# Predictions of a model fitted to DFT (not simulated directly)

| compound | functional | remark | interfacial work of separation [J/m²] |
|---|---|---|---|
| Ag(100) on top of Te₂O₅(001) | ML-r2SCAN+rVV10 | this method failed a lab check | 0.8 |
| LaSb(100) on top of SiC₂N₄(100) | ML-r2SCAN+rVV10 | this method failed a lab check | 1.0 |
| Ho₂O₂Se(01-11) on top of hexagonal Si₃N₄(10-10), fit 2 | ML-r2SCAN+rVV10 | this method failed a lab check | 1.7 |
| cubic ZnS(100) on top of TiCoGe(110) (F-43m) | ML-r2SCAN+rVV10 | this method failed a lab check | 2.2 |
| trigonal GeO₂(10-11) on top of Cu₂CdGeTe₄(110) | ML-r2SCAN+rVV10 | this method failed a lab check | 0.9 |
| P42/nmc Nb4O5(100) on F-43m AlAs(100) | ML-r2SCAN+rVV10 | this method failed a lab check | 2.6 |
| GaSb(110) on top of Ti₃Se₄(10-10) | ML-r2SCAN+rVV10 | this method failed a lab check | 0.9 |
| Be(0001) on top of Cr₃C(010) | ML-r2SCAN+rVV10 | this method failed a lab check | 5.0 |
| Fd-3m TiW(100) [bcc (100)] on I4/mcm Mo5Si3(101) | ML-r2SCAN+rVV10 | this method failed a lab check | 5.1 |
| I-42d MgGeAs2(110) on F-43m AlP(110) | ML-r2SCAN+rVV10 | this method failed a lab check | 1.7 |
| BaSrTi₂O₆(110) [perovskite (100)] on top of LiF(100) | ML-r2SCAN+rVV10 | this method failed a lab check | 1.2 |
| Fm-3m Li2O(111) on Pm-3m BaSnO3(100) | ML-r2SCAN+rVV10 | this method failed a lab check | 1.6 |
| Pbcm CaNb2O4(010) on Fd-3m MgAl2O4(110) | ML-r2SCAN+rVV10 | this method failed a lab check | 1.6 |
| BaHfN₂(001) on top of BAs(110) | ML-r2SCAN+rVV10 | this method failed a lab check | 0.6 |
| Pm-3m HfRu(100) on R-3m B(01-12) | ML-r2SCAN+rVV10 | this method failed a lab check | 4.5 |
| CdZnTe₂(100) [zincblende (110)] on top of FeNi₃(111) | ML-r2SCAN+rVV10 | this method failed a lab check | 1.7 |